Learned estimates of DFT results for materials that may not exist.

We ran ML-LDA on La₄Si₄O₁₃ [P1̄] and found that its elastic shear modulus is 46.6 GPa.